Machine-learning estimates for real and hypothetical materials (not simulated directly).

With ML-r2SCAN meta-GGA, we obtain for CuAlSnS4 in Imma a shear modulus G of 44.8 GPa.
With ML-r2SCAN+rVV10, we obtain for Tl4BaSe7 in Pmn2_1 a predicted band-gap energy of 0.65 eV.